Values estimated by a neural network

[ML-r²SCAN] Ba₃SrLi₄P₅Pt in Pnma, orthorhombic: mean vibrational frequency = 199 cm-1
[ML-r2SCAN+rVV10] HfCd2Po3Te2S8 in R-3m: mean vibrational frequency = 150 cm-1